formula  symmetry  case  theory  remark  result
Hf3S8Sr2  C2/m  (10-1)-oriented surface, from the bulk band edges  ML-r2SCAN+rVV10  -  ionization potential (IP) 6.10 eV
amorphous Ge10Sb17S73 (at.%)  -  -  ML-hybrid DFT (HSE06)  a learned potential made the glass  estimated band gap Eg excluding band-tail states 2.44 eV
ordered Hg0.2Zn0.8Se  I-4  -  ML-hybrid DFT (HSE06)  -  estimated bandgap energy 1.78 eV
Co3Mn3O16Ti2  Cm  -  ML-DFT (r2SCAN)  -  hole mass 10.2 m_e